1. SiCu7Pt4 (P-1): ML-DFT (r2SCAN) plasma frequency 4.77 eV
2. indium telluride (In5Te3) (Cmcm): ML-r²SCAN+rVV10 plasma frequency 2.85 eV
3. Sn5Ga intermetallic (Pmmn): ML-DFT (r2SCAN) plasma frequency 7.23 eV
4. calcium ruthenium germanide (Ca3Ru2Ge4) (C2/m): ML-DFT (r2SCAN) plasma frequency 2.70 eV